Estimated by a model fitted to DFT

* yttrium phosphide (100) [Fm-3m]/zirconium silicate (110) [I4_1/amd] stack: estimated r²SCAN+rVV10 (remark: this method failed a lab check: work of separation) work of separation (WoS) 0.55 J/m²
* Fd-3m LaPt2(111) on Cmcm Al2TiO5(010): estimated r²SCAN+rVV10 (remark: this method failed a lab check: work of separation) work of separation (WoS) 1.51 J/m²
* lanthanum nitride (100) [Fm-3m]/strontium titanate (100) [Pm-3m] stack: estimated r²SCAN+rVV10 work of separation (WoS) 3.56 J/m²
* Mg(0001) on TiO2(110) (rutile structure): estimated r²SCAN+rVV10 (remark: this method failed a lab check: a work of adhesion's change between two substrates) interfacial cleavage energy 1.83 J/m²